These calculated values have been blurred a little, so none is exact.

We report the approximate HSE06 hybrid DFT Eb (Mg_Cu⁺¹ + Na_Cu⁰ → (Mg_Cu–Na_Cu)⁺¹, isolated defects minus complex) for a pair made of Mg on the Cu site and Na on the Cu site in cuprite red copper oxide as 0.38 eV.
Next is a pair made of H in an interstitial position and H in an interstitial position in anatase titanium(IV) oxide (I41/amd), where approximate HSE06 hybrid DFT puts the Eb (Fermi level at the conduction band minimum, isolated defects minus complex) at about -0.3 eV.
The Eb (C_i⁰ + C_i⁺¹ → (C_i–C_i)⁺¹, isolated defects minus complex) for interstitial C next to interstitial C in 4H-SiC (P63mc), according to approximate r2SCAN meta-GGA, is 4.29 eV.
Note that the approximate r2SCAN meta-GGA Eb (F_C⁰ + vanadium_Si⁻¹ → (F_C–vanadium_Si)⁻¹, isolated defects minus complex) for F on C's site next to vanadium (V, which isn't a vacancy) on Si's site in 4H-SiC (P63mc) is about 1.70 eV.
The approximate HSE06 hybrid DFT data give the Eb (F_O⁺¹ + F_O⁺¹ → (F_O–F_O)⁺², isolated defects minus complex) for a pair made of F on the O site and F on the O site in cubic diindium trioxide as about -0.49 eV.
For a pair made of Ga on the Hf site and W on the Hf site in hafnium zirconate (Pc, an ordered alloy) (remark: a level of Ga_Hf–W_Hf may be missing), the Eb (Ga_Hf⁻¹ + W_Hf⁺¹ → (Ga_Hf–W_Hf)⁰, isolated defects minus complex) expected from approximate r2SCAN meta-GGA is about 0.20 eV.
Turning to a pair made of Ge on the Y site and H in an interstitial position in cubic yttrium sesquioxide (Ia-3), the approximate r2SCAN meta-GGA Eb (Ge_Y⁺¹ + H_i⁻¹ → (Ge_Y–H_i)⁰, isolated defects minus complex) amounts to 0.73 eV.
The approximate r2SCAN meta-GGA prediction for the Eb (O_N⁻¹ + O_N⁺¹ → (O_N–O_N)⁰, isolated defects minus complex) of a pair made of O on the N site and O on the N site in boron nitride (F-43m) is 1.74 eV.
Turning to Ge on Si's site next to a vacancy of Si in α-quartz SiO2 (P3221) (remark: Ge_Si–v_Si(-1) may not be converged; Ge_Si–v_Si can rearrange into a lower defect), the approximate HSE06 hybrid DFT Eb (Ge_Si⁰ + V_Si⁻¹ → (Ge_Si–V_Si)⁻¹, isolated defects minus complex) amounts to 1.3 eV.
The Eb (Fermi level in the middle of the gap, isolated defects minus complex) that approximate HSE06 hybrid DFT assigns to an oxygen–zirconium divacancy in zircon-type ZrSiO4 (remark: v_Zr(-4) may not be converged) is about 3.63 eV.
This section concerns Ge on La's site next to a vacancy of O in hexagonal La2O3 (P-3m1), whose Eb (Ge_La⁺¹ + V_O⁺² → (Ge_La–V_O)⁺³, isolated defects minus complex) in approximate r2SCAN meta-GGA is about 0.14 eV.
In approximate HSE06 hybrid DFT, the Eb (Mg_Si⁻² + P_Si⁻¹ → (Mg_Si–P_Si)⁻³, isolated defects minus complex) associated with a pair made of Mg on the Si site and P on the Si site in β-trisilicon tetranitride is about 0.15 eV.
Result for a pair made of Be on the Si site and P on the Si site in 4H-carborundum, approximate HSE06 hybrid DFT level, Eb (Be_Si⁻¹ + P_Si⁺¹ → (Be_Si–P_Si)⁰, isolated defects minus complex): about 0.6 eV.
